{"compound": "Ga3Zr5S", "space_group": "P63/mcm", "method": "ML-DFT (r2SCAN)", "shear modulus μ [GPa]": 80}
{"compound": "Be2ZnSe3", "space_group": "Fdd2", "system": "zinc-site lithium (LiZn)", "method": "an ML model of the study of a defect (r2SCAN, against HSE06's band edges, with one trapped carrier's self-interaction removed)", "remark": "further charges may be stable", "defect formation energy at mid-gap under the most favorable growth conditions [eV]": -0.5}
{"compound": "CaScH3", "space_group": "Cmcm", "method": "ML-DFT (r2SCAN)", "K0 [GPa]": 64}
{"compound": "Zn6NbZrY", "space_group": "R3m", "method": "ML-DFT (r2SCAN)", "electrical resistivity at 300 K [μΩ·cm]": 52}